Rough figures, taken from calculations and perturbed at random

Within approximate HSE06, a complex of a vacant O site and a single F atom replacing O at nearest-neighbour separation in Hf0.5Zr0.5O2 in hafnia's polar orthorhombic form, with Hf and Zr in alternate (001) planes is found to have a binding energy at E_F = mid-gap of 0.22 eV.

Within approximate HSE06, the Al_Ti-N_O complex in anatase TiO2 is found to have a binding energy (attraction positive) for Al_Ti(-1) + N_O(+5) → Al_Ti–N_O(+4) of 1.46 eV.